README: all listed values are machine-learned estimates of what the stated method would give and should not be cited as calculations or measurements. Some random noise has been added.

The surrogate HSE06 prediction for the association energy (neutral pair from neutral constituents, energy released on pairing) of interstitial Au next to interstitial C in diamond-cubic Ge (Fd-3m) is about 1.38 eV.
Surrogate HSE06 predicts the complex binding energy for neutral pair from neutral constituents (isolated defects minus complex) for the complex formed by Fe in an interstitial position and an O-for-P substitution in gallium phosphide (GaP) to be about 1.2 eV.
In the surrogate HSE06 description of Ag on Si's site next to interstitial O in zinc-blende SiGe (F-43m, an ordered alloy), the pairing energy (neutral defects, positive means attraction) is about 0.7 eV.
The trapping energy (energy released when the neutral cluster binds one more neutral interstitial) for an interstitial F atom bound to a vacancy with two Sb on neighbouring lattice sites in Si, according to surrogate HSE06, is 2.77 eV.
Based on surrogate r2SCAN+rVV10, the interfacial work of separation (both surfaces relaxed, impurity retained by the one that binds it more strongly) for tin(100)/Ti-terminated 312 MAX-structured titanium silicon carbide (0001) with 12.3 O atoms per square nanometre between film and substrate (remark: this method has passed no lab check, and failed one on pairs that react) is estimated at 0.6 J/m².
As for a gallium–selenium defect pair (Ga_Mo–Se_S) in 2H-MoS₂, the binding energy (positive if they attract) (between neutral defects) with surrogate HSE06 comes out at 0.0 eV.
The relaxed work of separation obtained with surrogate r2SCAN+rVV10 for the Al₃Sc(111)/tantalum nitride (001) (rock salt type) interface after the addition of 7.6 H atoms per square nanometre (remark: this method has passed no lab check, and failed one on pairs that react) is about 1.69 J/m².
The surrogate HSE06 data give the binding energy of the complex (energy cost of separating the pair) for neutral defects for substitutional fluorine paired with substitutional gold in Ge as 1.1 eV.
If surrogate r²SCAN is used for ruthenium aluminide (110) on fluorite-structured calcium fluoride (110) with a sheet density of 1.1e15 Cl atoms per cm² between them (remark: not checked against measurements), the resulting relaxed adhesion energy (work per area to split the interface, minimized over which surface keeps the impurity) is 0.05 J/m².
What does surrogate r2SCAN+rVV10 give for the relaxed separation energy per unit area of cobalt(0001) in contact with rock salt-structured lithium fluoride (001) across an interface containing 14.3 S atoms per square nanometre (remark: this method failed a lab check: a work of adhesion's change between two substrates)? about 0.52 J/m².
Checked the surrogate HSE06 pairing energy for neutral defects (energy released on pairing) for C on S's site next to interstitial Mo in 2H-WS2 (P63/mmc) and got 3.20 eV.
Turning to Si on Ga's site next to interstitial Ti in β-Ga2O3 (C2/m), the surrogate HSE06 binding energy of the complex (neutral defects, > 0 is attractive) amounts to -1.3 eV.
Note on silver(111) on B-terminated aluminium diboride-structured titanium diboride (0001) with Cl at 0.57 monolayer coverage where the two meet (remark: this method has passed no lab check, and failed one on pairs that react): relaxed separation energy per unit area with surrogate r2SCAN+rVV10 is 0.5 J/m².
We report the surrogate r²SCAN segregation energy (final minus initial energy as the dopant leaves the semiconductor interior for the best interface site) for substitutional Mg on the Si site at the plane of contact between Sr₅Ge₃ and silicon(110) (remark: an idealized interface) as about -3.0 eV.
For Co on Ti's site next to interstitial Li in anatase TiO2 (I41/amd), the binding energy E_b (positive if bound) for neutral pair from neutral constituents expected from surrogate HSE06 is about 3.0 eV.
In surrogate r²SCAN, the interfacial dopant segregation energy associated with interstitial Cu at the interface between Hf₀.₅Zr₀.₅O₁.₄₅N₀.₃₆ and silicon(001) (remark: an idealized interface; a learned potential made the glass) is -1.05 eV.
Checked the surrogate r²SCAN work of separation (relaxed, with the impurity staying on whichever surface gives the lower energy) for titanium nitride (001) on titanium dioxide (100) (rutile type) with 8.6 atoms of C per square nanometre between them (remark: not checked against measurements) and got about 0.5 J/m².
